Approximate values from a learned model for real and hypothetical materials

We ran ML-DFT (r2SCAN) on CaCrO8TeTl (C2/c, monoclinic) (at a temperature of 300 K) and found that its coherence contribution to lattice thermal conductivity in percent is 10. We ran ML-r²SCAN+rVV10 on KSSb (Cm, monoclinic) (at a temperature of 300 K) and found that its coherence contribution to lattice thermal conductivity in percent is 10. When mercury gallium sulfide (R-3m, rhombohedral) (at a temperature of 300 K) is calculated with ML-r²SCAN+rVV10, the coherence contribution to lattice thermal conductivity in percent is 3. We ran ML-DFT (r2SCAN) on CuGeRhS4 (Imma, orthorhombic) (at a temperature of 300 K) and found that its coherence contribution to lattice thermal conductivity in percent is 2. We ran ML-DFT (r2SCAN) on Ba6PdO8 (Fm-3m) (at 300 K) and found that its coherence contribution to lattice thermal conductivity in percent is 17. We ran ML-r²SCAN+U on Ti3Pt3O11 (P63/mmc) (at 300 K) and found that its coherence contribution to lattice thermal conductivity in percent is 9. We ran ML-DFT (r2SCAN) on AgBaSScSe2 (Cmcm, orthorhombic) (at a temperature of 300 K) and found that its coherence contribution to lattice thermal conductivity in percent is 9. We ran ML-DFT (r2SCAN) on AcGaO3 (Pnma, orthorhombic) (at a temperature of 300 K) and found that its coherence contribution to lattice thermal conductivity in percent is 11. When Ca2SrH6 (P-3m1) (at 300 K) is calculated with ML-DFT (r2SCAN), the coherence contribution to lattice thermal conductivity in percent is 5. When Fe3O8Sr2Y (P4/mmm, tetragonal) (at a temperature of 300 K) is calculated with ML-r²SCAN+U, the coherence contribution to lattice thermal conductivity in percent is 15. We ran ML-DFT (r2SCAN) on Ba2GaNaS4 (P2_1/m, monoclinic) (at a temperature of 300 K) and found that its coherence contribution to lattice thermal conductivity in percent is 28. When Ag3Se3TaTe (R3m, rhombohedral) (at a temperature of 300 K) is calculated with ML-r²SCAN+rVV10, the coherence contribution to lattice thermal conductivity in percent is 4. When disodium disulfide (P-62m, hexagonal) (at a temperature of 300 K) is calculated with ML-r²SCAN+rVV10, the coherence contribution to lattice thermal conductivity in percent is 16. When CsLuS2 (R-3m) (at 300 K) is calculated with ML-r²SCAN+rVV10, the coherence contribution to lattice thermal conductivity in percent is 1. When Bi2TeSe2 (R3m) (at 300 K) is calculated with ML-r²SCAN+rVV10, the coherence contribution to lattice thermal conductivity in percent is 7. When Ca2Na3O6Rh (Fddd, orthorhombic) (at a temperature of 300 K) is calculated with ML-DFT (r2SCAN), the coherence contribution to lattice thermal conductivity in percent is 7. We ran ML-DFT (r2SCAN) on CuFe2Mg4O8 (I4/m, tetragonal) (at a temperature of 300 K) and found that its coherence contribution to lattice thermal conductivity in percent is 5. When CaMg3O4 (Pm-3n) (at 300 K) is calculated with ML-r²SCAN+U, the coherence contribution to lattice thermal conductivity in percent is 4. We ran ML-r²SCAN+U on triple perovskite barium cobalt niobate (at a temperature of 300 K) and found that its coherence contribution to lattice thermal conductivity in percent is 10. We ran ML-r²SCAN+U on V7Co8Cu4MoO32 (I4/mmm) (at 300 K) and found that its coherence contribution to lattice thermal conductivity in percent is 23. When BaBeHg2S4 (Pmc2_1, orthorhombic) (at a temperature of 300 K) is calculated with ML-DFT (r2SCAN), the coherence contribution to lattice thermal conductivity in percent is 22. We ran ML-DFT (r2SCAN) on Li5RhO4 (Pmmn) (at 300 K) and found that its coherence contribution to lattice thermal conductivity in percent is 8. We ran ML-DFT (r2SCAN) on Na8Pd4S7Te (Cm, monoclinic) (at a temperature of 300 K) and found that its coherence contribution to lattice thermal conductivity in percent is 15. When FeIrO6Sc (P-31c, trigonal) (at a temperature of 300 K) is calculated with ML-r²SCAN+U, the coherence contribution to lattice thermal conductivity in percent is 7. When FeO6PdSb2 (Amm2, orthorhombic) (at a temperature of 300 K) is calculated with ML-r²SCAN+U, the coherence contribution to lattice thermal conductivity in percent is 7. We ran ML-r²SCAN+rVV10 on ISSm (R-3m, rhombohedral) (at a temperature of 300 K) and found that its coherence contribution to lattice thermal conductivity in percent is 3. When CoMn2O6 (C2/m, monoclinic) (at a temperature of 300 K) is calculated with ML-r²SCAN+U+rVV10, the coherence contribution to lattice thermal conductivity in percent is 0. We ran ML-r²SCAN+U on F6HfNi (R-3, rhombohedral) (at a temperature of 300 K) and found that its coherence contribution to lattice thermal conductivity in percent is 7. When Nb2O5 (Pmmn) (at 300 K) is calculated with ML-DFT (r2SCAN), the coherence contribution to lattice thermal conductivity in percent is 6. When Cs4Ga11Sb14Sc (C2, monoclinic) (at a temperature of 300 K) is calculated with ML-r²SCAN+rVV10, the coherence contribution to lattice thermal conductivity in percent is 7. When CaZnPd2O6 (C2/c) (at 300 K) is calculated with ML-DFT (r2SCAN), the coherence contribution to lattice thermal conductivity in percent is 3. We ran ML-DFT (r2SCAN) on Lu4Na9O16Te2V3 (C2/m, monoclinic) (at a temperature of 300 K) and found that its coherence contribution to lattice thermal conductivity in percent is 15.